Surrogate-model predictions for possibly hypothetical materials.

1. Tc5PtZn2 [I4/mmm]: ML-r²SCAN estimated band gap 0.00 eV